At the ML-r2SCAN with hybrid band edges level, amorphous La0.9Tm0.1O1.5 on Si (remark: a learned potential made the glass; this method failed a lab check; 4f levels left out) shows a conduction band offset (CBO, La0.9Tm0.1O1.5 minus Si) of 1.8 eV.
At the ML-r2SCAN with hybrid band edges level, a film of a-Ta0.8Ti0.2O2.06Er0.23 on 4H-SiC (remark: a learned potential made the glass; this method failed a lab check; 4f levels left out) shows a conduction band offset (CBO, Ta0.8Ti0.2O2.06Er0.23 minus 4H-SiC) of 0.0 eV.
According to ML-r2SCAN with hybrid band edges, a film of a-Ti0.6Tb0.4O1.8 on GaAs (remark: a learned potential made the glass; this method failed a lab check; 4f levels left out) has a conduction band offset (CBO, Ti0.6Tb0.4O1.8 minus GaAs) of 1.1 eV.
At the ML-r2SCAN with hybrid band edges level, amorphous Ta0.6Al0.4O2.1 on 4H-SiC (remark: a learned potential made the glass; this method failed a lab check) shows a conduction band offset (CBO, Ta0.6Al0.4O2.1 minus 4H-SiC) of 0.5 eV.
According to ML-r2SCAN with hybrid band edges, a film of a-Sc0.6Y0.4O1.5 on 4H-SiC (remark: a learned potential made the glass; this method failed a lab check) has a conduction band offset (CBO, Sc0.6Y0.4O1.5 minus 4H-SiC) of 0.4 eV.
According to ML-r2SCAN with hybrid band edges, a film of a-BO0.91N0.39 on 4H-SiC (remark: a learned potential made the glass; this method failed a lab check) has a conduction band offset (CBO, B1O0.91N0.39 minus 4H-SiC) of 3.4 eV.
According to ML-r2SCAN with hybrid band edges, a film of a-Zr0.6Al0.4O1.54N0.17 on GaN (remark: a learned potential made the glass; this method failed a lab check) has a conduction band offset (CBO, Zr0.6Al0.4O1.54N0.17 minus GaN) of 1.5 eV.
At the ML-r2SCAN with hybrid band edges level, a film of a-Be0.5Ti0.5O1.29P0.14 on 4H-SiC (remark: a learned potential made the glass; this method failed a lab check) shows a conduction band offset (CBO, Be0.5Ti0.5O1.29P0.14 minus 4H-SiC) of 0.0 eV.
According to ML-r2SCAN with hybrid band edges, a film of a-ErAlO3 on GaN (remark: a learned potential made the glass; this method failed a lab check; 4f levels left out) has a conduction band offset (CBO, ErAlO3 minus GaN) of 1.9 eV.
According to ML-r2SCAN with hybrid band edges, a film of a-Si0.6Hf0.4O2 on MoS2 monolayer (remark: a learned potential made the glass; this method failed a lab check) has a conduction band offset (CBO, Si0.6Hf0.4O2 minus MoS2) of 2.7 eV.
According to ML-r2SCAN with hybrid band edges, a film of a-ZnO on Si (remark: a learned potential made the glass; this method failed a lab check) has a conduction band offset (CBO, ZnO minus Si) of -0.9 eV.
According to ML-r2SCAN with hybrid band edges, a film of a-Sm2O3 on Si (remark: a learned potential made the glass; this method failed a lab check; 4f levels left out) has a conduction band offset (CBO, Sm2O3 minus Si) of 1.5 eV.
At the ML-r2SCAN with hybrid band edges level, a film of a-BO1.09N0.27 on 4H-SiC (remark: a learned potential made the glass; this method failed a lab check) shows a conduction band offset (CBO, B1O1.09N0.27 minus 4H-SiC) of 3.5 eV.
At the ML-r2SCAN with hybrid band edges level, a film of a-La0.6Nb0.4O1.9 on SiGe (remark: a learned potential made the glass; this method failed a lab check) shows a conduction band offset (CBO, La0.6Nb0.4O1.9 minus SiGe) of 1.7 eV.
At the ML-r2SCAN with hybrid band edges level, a film of a-Al0.5Ba0.5O0.91N0.23 on GaN (remark: a learned potential made the glass; this method failed a lab check) shows a conduction band offset (CBO, Al0.5Ba0.5O0.91N0.23 minus GaN) of 1.2 eV.
According to ML-r2SCAN with hybrid band edges, a film of a-Dy0.6Ga0.4O1.5 on SiGe3 (remark: a learned potential made the glass; this method failed a lab check; 4f levels left out) has a conduction band offset (CBO, Dy0.6Ga0.4O1.5 minus SiGe3) of 1.6 eV.
At the ML-r2SCAN with hybrid band edges level, a film of a-Si0.6Sc0.4O1.8 on InAs (remark: a learned potential made the glass; this method failed a lab check) shows a conduction band offset (CBO, Si0.6Sc0.4O1.8 minus InAs) of 4.4 eV.
According to ML-r2SCAN with hybrid band edges, a film of a-Tb0.7Mg0.3O1.35 on InP (remark: a learned potential made the glass; this method failed a lab check; 4f levels left out) has a conduction band offset (CBO, Tb0.7Mg0.3O1.35 minus InP) of 2.3 eV.
At the ML-r2SCAN with hybrid band edges level, a film of a-Zr0.8Al0.2O1.9 on MoSe2 monolayer (remark: a learned potential made the glass; this method failed a lab check) shows a conduction band offset (CBO, Zr0.8Al0.2O1.9 minus MoSe2) of 1.5 eV.
At the ML-r2SCAN with hybrid band edges level, a film of a-Sr0.6Si0.4O1.4 on WS2 monolayer (remark: a learned potential made the glass; this method failed a lab check) shows a conduction band offset (CBO, Sr0.6Si0.4O1.4 minus WS2) of 3.3 eV.
At the ML-r2SCAN with hybrid band edges level, a film of a-B0.8P0.2O1.7 on GaN (remark: a learned potential made the glass; this method failed a lab check) shows a conduction band offset (CBO, B0.8P0.2O1.7 minus GaN) of 4.8 eV.
According to ML-r2SCAN with hybrid band edges, a film of a-P2Si2O9 on Si (remark: a learned potential made the glass; this method failed a lab check) has a conduction band offset (CBO, P2Si2O9 minus Si) of 3.5 eV.
At the ML-r2SCAN with hybrid band edges level, a film of a-Ti0.6Tb0.4O1.8 on WS2 monolayer (remark: a learned potential made the glass; this method failed a lab check; 4f levels left out) shows a conduction band offset (CBO, Ti0.6Tb0.4O1.8 minus WS2) of 1.2 eV.
At the ML-r2SCAN with hybrid band edges level, a film of a-Ga0.9La0.1O0.91N0.39 on 4H-SiC (remark: a learned potential made the glass; this method failed a lab check) shows a conduction band offset (CBO, Ga0.9La0.1O0.91N0.39 minus 4H-SiC) of -1.0 eV.